Machine-learning estimates, not calculations

Task: estimate the estimated HSE result for Se hopping between interstitial positions in zircon-type hafnium orthosilicate (charge state 0).
Answer: migration barrier 0.46 eV

Q: What does ML-HSE give for a pair made of Cu replacing Hf and B replacing Hf in monoclinic hafnia [P2$_{1}$/c, monoclinic]?
A: The binding energy (positive if they attract) (Fermi level at mid-gap) is 0.44 eV.

Task: estimate the ML-estimated HSE result for a pair made of O replacing N and Li replacing Si in β-silicon nitride.
Answer: binding energy (positive if they attract) (Li_Si(-2) + O_N(+1) → Li_Si–O_N(-1)) 2.72 eV

Q: What does ML-predicted HSE give for a pair made of a missing Y atom and Mn replacing Y in cubic yttria [Ia$\bar{3}$, cubic] (remark: shallow levels aren't counted)?
A: The transition level above valence band (+1/0) is 1.6 eV.

Task: estimate the estimated HSE result for a pair made of Mn replacing Ge and As replacing O in rutile germania.
Answer: binding energy (positive if they attract) (As_O(+1) + Mn_Ge(+1) → As_O–Mn_Ge(+2)) 1.22 eV

Task: estimate the surrogate HSE result for a pair made of interstitial C and F replacing O in wurtzite zinc(II) oxide.
Answer: binding energy (positive if they attract) (F_O(+1) + C_i(+1) → F_O–C_i(+2)) -0.49 eV

Q: What does ML-predicted HSE give for N hopping between interstitial positions in wurtzite beryllia (charge state +1)?
A: The migration barrier is 2.5 eV.

Task: estimate the ML-predicted HSE result for Hf on Zn's site next to P on Zn's site in zinc-blende ZnS [F-43m] (remark: shallow levels aren't counted).
Answer: transition level above valence band (+1/0) 2.87 eV